Please note that all values here are machine-learned estimates of the indicated method's results, not actual calculations or measurements. Some random noise has been added.

Turning to an overlayer of Ag(111) on Ca-ended orthorhombic perovskite-type CaTiO3(010) with Si impurities at 4.3e14 cm⁻² at the buried interface (remark: not checked against measurements), the ML-estimated r2SCAN film-substrate work of separation (including relaxation, with the impurity remaining on the surface where it is more stable) amounts to 1.1 J/m2.
Property: pairwise binding energy; system: the nearest-neighbour pair of an interstitial vanadium atom and substitutional Ti in Ge (Fd-3m) (remark: all defects neutral); ML-estimated HSE06 value: about 1.9 eV.
The ML-estimated r2SCAN segregation energy (minimum dopant energy over interface sites minus its energy within the semiconductor) for Ga on the Si sublattice where Cr (bcc) meets Si(001) (remark: an idealized interface) is about -0.97 eV.
If ML-estimated HSE06 is used for a single N atom replacing O and Ni at a site normally held by Ge in adjacent positions in the quartz-type GeO2 lattice, the resulting binding energy (cost of moving the two defects far apart, all species neutral) is 1.5 eV.
For Cr on the W sublattice as a nearest neighbour of a vacant W site in monolayer WSe2, we find the ML-estimated HSE06 neutral complex binding energy to be 0.20 eV.
Note that the ML-estimated r2SCAN best-site segregation energy (interface minus semiconductor interior) for the Ti5Sn3 (relaxed from COD 1541129)/Si(001) heterointerface hosting the Sn-on-Si substitution (remark: an idealized interface) is about -0.4 eV.
